Output of a DFT surrogate for known or invented materials (not first-principles results).

Task: estimate the ML-r2SCAN with HSE06 band edges result for the O-terminated diamond(111)–Gd interface (remark: this method failed a lab check; 4f levels left out).
Answer: electron barrier 4.1 eV

Task: estimate the ML-r2SCAN+rVV10 result for CoPdTe4 (C2/m).
Answer: shear modulus 27 GPa

Q: What does an ML model of a dielectric-dependent hybrid with spin–orbit coupling give for β-Al1.25In0.25Ga0.5O3/β-Al0.75In0.25GaO3 on β-Ga2O3(001) (remark: this method failed a lab check)?
A: The hole barrier from the first layer into the second is -0.2 eV.

Q: What does ML-r2SCAN give for the GaP(110)–RhTe2 interface?
A: The interface energy is 0.7 J/m².

Task: estimate the ML model of a dielectric-dependent hybrid with spin–orbit coupling result for the junction between β-AlInxGa1−xO3 (x = 0.25) and β-Al0.25In0.25Ga1.5O3 on β-Al1.5Ga0.5O3(010) (remark: this method failed a lab check).
Answer: hole barrier from the first layer into the second -0.1 eV

Q: What does ML-r2SCAN give for HfSiO4 covered by crystalline Ti3HfC4, interfacial oxygen 4.5 nm⁻² (remark: a learned potential made the glass)?
A: The unrelaxed work of separation is 2.4 J/m².

Task: estimate the ML-r2SCAN result for the (110) surface of YCu (Cmcm).
Answer: work function 2.9 eV

Q: What does an ML model of a learned potential give for non-crystalline Ta23.1Y12.4O40.6N23.9?
A: The density is 6.1 g/cm³.

Q: What does ML-r2SCAN on a learned potential's paths give for N vacancy diffusion in Mg4PRh12N (P-4m2) (path: the easiest)?
A: The migration barrier is 2.6 eV.

Q: What does ML-r2SCAN give for AlAsSe3(201) (P2_1/c)?
A: The ionization potential is 5.8 eV.

Task: estimate the ML-r2SCAN+rVV10 result for AlInAg2Te2S2 (C2).
Answer: shear modulus 15 GPa

Q: What does ML-HSE06 give for VAlMg2O6 (P-1)?
A: The predicted band gap is 4.0 eV.

Q: What does ML-r2SCAN+rVV10 with HSE06 band edges give for a film of orthorhombic RuGa2(001) on cubic KCl(100)?
A: The valence offset (film less substrate) is 4.3 eV.

Task: estimate the ML-GW (G₀W₀@r2SCAN) result for AgZnLaBa3S6 (C2/m).
Answer: predicted band gap 2.9 eV

Q: What does ML-r2SCAN give for HfGe on H-terminated diamond(001)?
A: The interface energy is 1.7 J/m².

Q: What does ML-r2SCAN give for amorphous SiO2/HfO2 with an oxide layer of 50% Tb and 50% Ti (remark: a learned potential made the glass; this method failed a lab check; the HfO2 is largely crystalline)?
A: The threshold shift is -0.21 V.

Q: What does ML-r2SCAN give for the (10-11) surface of InGeSn2 (R-3m)?
A: The surface energy is 0.5 J/m².

Q: What does ML-r2SCAN+rVV10 give for CrAlO4F (C2/c)?
A: The hole mass is 3.2 m_e.

Task: estimate the ML-r2SCAN+rVV10 result for Al6Sc4MgO16(0001) (P-3m1).
Answer: surface energy 1.2 J/m²

Task: estimate the ML-r2SCAN with HSE06 band edges result for a Cd_Ag center in Cd2AgBS4 (I-42m) (optimal growth conditions for forming the defect) (remark: further charges may be stable).
Answer: formation energy with Fermi level in mid gap 0.2 eV

Q: What does ML-r2SCAN with HSE06 band edges give for an Y_i center in Y3SmO6 (Ia-3) (optimal growth conditions for forming the defect) (remark: further charges may be stable)?
A: The formation energy with Fermi level in mid gap is -0.6 eV.

Q: What does an ML model of the study of adsorption in HSE06+D4 (starting from r2SCAN's structures) give for SnV4C2S(10-15) (P-6m2)?
A: The adsorption energy of O by HSE06+D4 is -1.3 eV.

Q: What does ML-rev-vdW-DF2 give for Y2C2S (C2/c)?
A: The predicted band gap is 0.0 eV.

Task: estimate the ML-HSE06 result for CaMg2Ti3O9 (R-3c).
Answer: electronic permittivity 4.5

Q: What does ML-r2SCAN with HSE06 band edges give for a Mg_Al center in AlZnSc3S7 (P6_3) (optimal growth conditions for forming the defect) (remark: further charges may be stable)?
A: The formation energy with Fermi level in mid gap is 0.4 eV.

Q: What does ML-r2SCAN give for Ta12Zn9PdN10 (Pmm2)?
A: The predicted band gap is 0.0 eV.

Task: estimate the ML-r2SCAN result for PdCu2Sb (P4/mmm).
Answer: bulk modulus 129 GPa

Q: What does ML-r2SCAN give for Al4Cu5Ta (P4/mmm)?
A: The predicted band gap is 0.0 eV.

Task: estimate the ML-r2SCAN with HSE06 band edges result for Sc3RuC4 on GaAs(001) (remark: this method failed a lab check).
Answer: electron barrier 0.3 eV

Q: What does ML-r2SCAN+rVV10 with HSE06 band edges give for 1L-WSi2N4/Ni(111) (remark: this method failed a lab check)?
A: The electron barrier is 0.8 eV.

Q: What does ML-r2SCAN+rVV10 give for amorphous Hf71Zr15Sc9Si5 oxynitride with 82% N (remark: a learned potential made the glass)?
A: The Young's modulus is 168 GPa.

Task: estimate the ML-r2SCAN result for CeCo2Al8 (Pbam).
Answer: shear modulus 83 GPa